Neither calculated nor measured, every value below is a machine-learned model's estimate of what the named method would find. Some random noise has been added.

If you need the best-site segregation energy for one hydrogen atom in an interstitial position at the boundary between Si(111) and a film of Cd (hcp) (remark: an idealized interface), surrogate r²SCAN gives -0.9 eV.
For reference, the surrogate HSE complex binding energy for neutral defects (positive = bound) for a titanium vacancy paired with the boron interstitial in rutile titanium(IV) oxide is 6.7 eV.
Surrogate r²SCAN | an interstitial nickel atom at the interface of Hf2Au on Si(110) (remark: an idealized interface) | solute segregation energy (energy with the dopant at its preferred interface site less that with it in the semiconductor) | -2.4 eV
For the Ti_i defect at the interface that Ge(111) forms with La5Si3 (remark: an idealized interface), the segregation energy (negative when the best interface site is more stable than a site inside the semiconductor) at the surrogate r²SCAN level of theory is -2.1 eV.
At the surrogate HSE level, the pair binding energy for neutral pair from neutral constituents (energy cost of separating the pair) for the Mo–Sr complex (Moᵢ–Sr_Ca) in calcium difluoride (CaF₂) (Fm3̄m) is 0.9 eV.
Turning to A-type sesquioxide-structured La2O3(0001) coated with Cr(110), with 14.0 atoms/nm² of sulfur at the boundary (remark: not checked against measurements), the surrogate r²SCAN relaxed adhesion energy (work per area to split the interface, minimized over which surface keeps the impurity) amounts to 0.2 J/m².
As for the Ti_i defect attached to a vacancy whose nearest neighbours include four Ga in diamond cubic Si (Fd-3m, cubic), the trapping energy (energy released when the neutral cluster binds one more neutral interstitial) with surrogate HSE comes out at 2.1 eV.
The attachment energy (one extra neutral interstitial joining a neutral cluster, positive if bound) obtained with surrogate HSE for the defect in α-Ge made by adding the titanium interstitial to a vacancy decorated with one S on adjacent substitutional sites is 3.13 eV.
As for Cu on Ge's site next to Sb on Ge's site in zinc-blende SiGe (F-43m, an ordered alloy), the E_b (positive = bound) for neutral defects with surrogate HSE comes out at 1.44 eV.
Next is the first-neighbour pair formed by an extra scandium atom on the monolayer and silver on the W sublattice in single-layer WS2, where surrogate HSE puts the defect-pair binding energy (all species neutral, positive for attraction) at 5.6 eV.
The surrogate HSE functional places the overall cluster binding energy (all species neutral, positive when more stable than the fully separated parts) for a single ZnBe3V defect in Ge at 2.7 eV.
The surrogate HSE value of the binding energy (positive if they attract) (between neutral defects) for C at an interstitial site complexed with N at an interstitial site in 2H-WSe$_{2}$ is 0.9 eV.
Surrogate HSE binding energy (positive if they attract) (between neutral defects) for a vacancy of O next to Si on O's site in ceria (CeO2) (Fm-3m): 1.02 eV.
Note on a film of Nb(110) on TiO2-terminated cubic perovskite-structured BaTiO3(001) with nitrogen at an areal density of 7.4 nm^-2 at the interface (remark: this method failed a lab check: a work of adhesion's change between two substrates): work of separation (relaxed, with the impurity staying on whichever surface gives the lower energy) with surrogate r2SCAN+rVV10 is 2.4 J/m².
The entry for Sb on F's site next to interstitial Ag in CaF2 (Fm-3m) records the surrogate HSE binding energy (positive if they attract) (between neutral defects) as 4.4 eV.
In the case of the Re_Ge–La_Ge complex in diamond-cubic germanium (Fd-3m), the complex binding energy (neutral pair from neutral constituents, energy cost of separating the pair) from surrogate HSE is 1.9 eV.
